# Neural-network predictions for real and hypothetical materials (not simulated directly)

With ML-r²SCAN, we obtain for hexagonal RuIr<sub>3</sub>Sc<sub>2</sub> (space group P6<sub>3</sub>/mmc, hexagonal) a lowest plasmon excitation energy of 12 eV.
With ML-r²SCAN, we obtain for orthorhombic Fe<sub>2</sub>Al<sub>6</sub>MnTa (space group Cmcm, orthorhombic) a lowest plasmon excitation energy of 18 eV.
With ML-r²SCAN, we obtain for orthorhombic Zn<sub>5</sub>Ga<sub>4</sub>Ca<sub>2</sub> (space group Fmmm, orthorhombic) a lowest plasmon excitation energy of 13 eV.
Calculations on Li3Sn2Pd2Au9 (space group P-3m1) with ML-r²SCAN yield a lowest plasmon excitation energy of 11 eV.
With ML-r²SCAN, we obtain for tetragonal FeTiGe<sub>2</sub>N<sub>2</sub> (space group I4mm, tetragonal) a lowest plasmon excitation energy of 16 eV.
With ML-r²SCAN, we obtain for orthorhombic PtIrSr<sub>2</sub>N<sub>2</sub> (space group Pmmm, orthorhombic) a lowest plasmon excitation energy of 12 eV.
With ML-r²SCAN, we obtain for cubic Rh<sub>2</sub>Pu<sub>7</sub>Se<sub>2</sub> (space group Fm-3m, cubic) a lowest plasmon excitation energy of 13 eV.
With ML-r²SCAN, we obtain for TiGaAgPd (space group Pmm2) a lowest plasmon excitation energy of 13 eV.
Calculations on orthorhombic SnZn<sub>2</sub>Zr<sub>3</sub> (space group Cmmm, orthorhombic) with ML-r²SCAN yield a lowest plasmon excitation energy of 15 eV.
With ML-r²SCAN, we obtain for LaRuIn2 (space group Cmcm) a lowest plasmon excitation energy of 13 eV.
With ML-r²SCAN, we obtain for Pt2Cu3As8 (space group Cmmm) a lowest plasmon excitation energy of 18 eV.
With ML-r²SCAN, we obtain for monoclinic Ga<sub>2</sub>MoFeSc<sub>4</sub> (space group Cm, monoclinic) a lowest plasmon excitation energy of 15 eV.
With ML-r²SCAN, we obtain for triclinic TiLa<sub>4</sub>S<sub>3</sub> (space group P1, triclinic) a lowest plasmon excitation energy of 12 eV.
Calculations on orthorhombic AgPt<sub>4</sub>Sr (space group Cmc2<sub>1</sub>, orthorhombic) with ML-r²SCAN yield a lowest plasmon excitation energy of 13 eV.
Calculations on trigonal Bi<sub>6</sub>SnY<sub>10</sub> (space group P-31m, trigonal) with ML-r²SCAN yield a lowest plasmon excitation energy of 14 eV.
With ML-r²SCAN, we obtain for tetragonal Pd<sub>2</sub>InGe (space group P4/mmm, tetragonal) a lowest plasmon excitation energy of 13 eV.